These calculated values have been blurred a little, so none is exact.

For the complex formed by a boron substitutional on silicon and a fluorine substitutional on oxygen in hafnon (hafnium(IV) silicate), the lowest energy found relative to the nearest pair (charge 0, 3.53 Å apart) expected from approximate r2SCAN is about 1.30 eV.
Question: For the complex formed by a nitrogen substitutional on oxygen and a tantalum substitutional on hafnium in ordered Hf₀.₅Zr₀.₅O₂ (Pc, chemically ordered alloy), what is the lowest energy found relative to the nearest pair (charge 0, 4.02 Å apart) in approximate r2SCAN? Answer: about 0.59 eV.
In this work, the lowest energy found relative to the nearest pair (charge +2, 3.74 Å apart) for the complex formed by a germanium substitutional on gallium and an oxygen substitutional on nitrogen in gallium mononitride at the approximate r2SCAN level is -0.2 eV.
If you need the lowest energy found relative to the nearest pair (charge -1, 4.16 Å apart) for the complex formed by a nitrogen substitutional on oxygen and a titanium substitutional on hafnium in o-hafnium(IV) oxide (Pca2₁), approximate r2SCAN gives 0.04 eV.
Approximate r2SCAN lowest energy found relative to the nearest pair (charge -2, 4.18 Å apart) for the complex formed by a carbon substitutional on oxygen and a titanium substitutional on hafnium in hafnium(IV) oxide (Pca2₁): 0.77 eV.
We report the approximate r2SCAN lowest energy found relative to the nearest pair (charge -1, 5.08 Å apart) for the complex formed by an oxygen substitutional on sulfur and a tantalum substitutional on molybdenum in 2H-moly disulfide (P6₃/mmc) as about 0.27 eV.
Within the approximate r2SCAN approximation, the lowest energy found relative to the nearest pair (charge 0, 4.71 Å apart) for the complex formed by a beryllium substitutional on aluminum and an oxygen substitutional on arsenic in aluminium arsenide takes the value 0.74 eV.
In the approximate r2SCAN description of the complex formed by substitutional indium and substitutional antimony in elemental silicon, the lowest energy found relative to the nearest pair (charge 0, 4.52 Å apart) is about -0.1 eV.
[approximate r2SCAN] The lowest energy found relative to the nearest pair (charge +1, 3.91 Å apart) for the complex formed by a hafnium substitutional on silicon and an oxygen substitutional on nitrogen in β-trisilicon tetranitride is about 0.72 eV.
As for F on O's site next to Ti on Hf's site in HfZrO4 (Pc, an ordered alloy), the lowest energy found relative to the nearest pair (charge +1, 4.81 Å apart) with approximate r2SCAN comes out at 0.10 eV.
Method: approximate r2SCAN; property: lowest energy found relative to the nearest pair (charge 0, 5.31 Å apart); structure: the complex formed by an aluminum substitutional on yttrium and an aluminum substitutional on yttrium in cubic yttrium sesquioxide (Ia3̄); value: about 0.6 eV.
Using approximate r2SCAN, we find that the lowest energy found relative to the nearest pair (charge 0, 4.67 Å apart) for the complex formed by a nitrogen substitutional on oxygen and a tantalum substitutional on tin in tetragonal rutile tin(IV) oxide is about 0.39 eV.
Going by approximate r2SCAN, the lowest energy found relative to the nearest pair (charge -2, 3.98 Å apart) for the complex formed by a titanium substitutional on molybdenum and a missing sulfur atom in molybdenite (moly disulfide) (P6₃/mmc) should be 0.31 eV.
